Machine-learning estimates, not calculations

1. 2H-MoS2 (space group P63/mmc), vacant S site beside Sb at a Mo site: surrogate HSE06 binding energy (positive if they attract) (Sb_Mo(-1) + v_S(0) → Sb_Mo–v_S(-1)) 0.39 eV
2. silicon, one Mg atom in place of a host Si atom adjacent to a single H interstitial: ML-HSE06 pair binding energy at total charge 0 1.48 eV
3. wurtzite ZnO, As in interstitial configuration carrying total charge +1: ML-r2SCAN migration barrier 0.72 eV
4. fluorite CaF2, Ta_Ca bound to a nearest-neighbour Ca vacancy in the -2 charge state: ML-predicted HSE06 kinetic barrier to long-range diffusion 2.41 eV
5. α-GaN, C on N's site next to Nb on Ga's site: surrogate HSE06 pair binding energy for a Fermi level at the valence band's top 0.39 eV
6. bixbyite In2O3 (space group Ia-3), extra Fe atom between lattice sites and Ti occupying one In site on neighbouring sites: surrogate HSE06 (remark: shallow levels aren't counted) ε(+3/+2) − E_V 1.67 eV
7. monoclinic HfO2, Cd on Hf's site next to W on Hf's site: ML-HSE06 (remark: shallow levels aren't counted) location of ε(-1/-2) above the valence band edge 4 eV
8. ZrO2, interstitial Nb atom, q = +5, tetragonal: ML-r2SCAN migration barrier 2.9 eV
9. wurtzite AlN, Cl_N-N_i pair: estimated HSE06 E_B (neutral) 3.74 eV
10. alpha-quartz GeO2 (space group P3121), Na-on-Ge substitution directly beside the P-on-Ge substitution: estimated HSE06 (remark: shallow levels aren't counted) depth of the -1/-2 level below the CBM 2.64 eV
11. diamond (C), Al_C-Ti_C complex: estimated HSE06 binding energy, neutral complex from neutral partners 1.54 eV
12. β-Ga2O3, nearest-neighbor pair of an extra, interstitial N atom and Ca on the Ga site: ML-estimated HSE06 equilibrium binding energy at mid-gap 0.75 eV
13. ZnS (space group F-43m), Cu_Zn bound to a nearest-neighbour Zn vacancy, q = -2, zinc-blende: ML-r2SCAN diffusion barrier 1.28 eV
14. zinc-blende InP (space group F-43m), interstitial Cr next to interstitial Mn: ML-predicted HSE06 (remark: shallow levels aren't counted) E(+3/+2) − E_VBM 0.2 eV
15. B1 MgO, one P atom in place of a host O atom next to N at a site normally held by O: estimated HSE06 (remark: shallow levels aren't counted) transition level above valence band (+4/+2) 1.13 eV
16. cuprite Cu2O, mobile interstitial Ti carrying total charge 0: ML-HSE06 energy barrier for diffusion (excluding formation) 0.69 eV
17. Sc2O3 (space group Ia-3), F on O moving with a neighbouring V_O with charge +3, bixbyite: ML-r2SCAN diffusion barrier 1.1 eV
18. α-quartz SiO2, N on the O site beside Be on the Si site: estimated HSE06 reaction energy gain for Be_Si(-1) + N_O(0) → Be_Si–N_O(-1) 1.72 eV
19. tetragonal SrTiO3, Sb occupying one Ti site directly beside substitutional Lu on the Sr site: ML-predicted HSE06 (remark: shallow levels aren't counted) ε(+2/+1) above the valence band maximum 3.38 eV
20. GaSb, Re_Ga-V_Ga pair with charge -1, zinc-blende: ML-r2SCAN kinetic barrier to long-range diffusion 1.9 eV
21. HfZrO4 (space group Pc), P at a Zr site beside F in place of one O atom, an ordered alloy: ML-HSE06 (remark: shallow levels aren't counted) transition level above valence band (+2/0) 4.19 eV
22. cubic BAs (space group F-43m), I on the As sublattice with one Sn atom in place of a host B atom as its nearest neighbour: surrogate HSE06 (remark: shallow levels aren't counted) energy of the +3/+1 transition above the valence band top 0.75 eV
23. cubic GaAs, F_i interstitial beside Cd at a Ga site: ML-estimated HSE06 (remark: shallow levels aren't counted) 0/-2 thermodynamic level (from VBM) 0.53 eV
24. cubic Y2O3 (space group Ia-3), complex of the Cu interstitial and the N-on-O substitution at nearest-neighbour separation: estimated HSE06 binding energy of the complex formed via N_O(-1) + Cu_i(-1) → N_O–Cu_i(-2) 0.19 eV
25. 4H-SiC, single S atom replacing C directly beside Ti substituting for C: ML-predicted HSE06 binding energy (positive if they attract) (S_C(0) + Ti_C(0) → S_C–Ti_C(0)) 0.51 eV
26. LaAlO3 (space group #167), interstitial vanadium diffusion, rhombohedral, q = +3: ML-estimated r2SCAN meta-GGA migration barrier 1.88 eV
27. zinc-blende ZnTe, Mo occupying one Zn site in the first coordination shell of interstitial H: ML-HSE06 binding energy (positive if they attract) (Mo_Zn(0) + H_i(+1) → Mo_Zn–H_i(+1)) 0.38 eV
28. CdTe (space group F-43m), +1 state of the Co interstitial, zinc-blende: estimated r2SCAN kinetic barrier to long-range diffusion 0.54 eV
29. θ-Al2O3, substitutional Mg on the Al site with Mg occupying one Al site as its nearest neighbour: surrogate HSE06 Fermi-level-dependent binding energy at mid-gap -0.52 eV
30. LiTaO3 (space group R3c), Se hopping via vacancies, rhombohedral, on O's site, paired with a vacancy of O, charge +2: ML-r2SCAN activation energy for migration 2.38 eV
31. hexagonal La2O3, Fe at a La site paired with interstitial H: ML-predicted HSE06 equilibrium binding energy at mid-gap 0.65 eV
32. zircon, ZrSiO4, nearest-neighbour configuration of substitutional Li on the Si site and Na on the Si sublattice: ML-estimated HSE06 neutral-state association energy 2.34 eV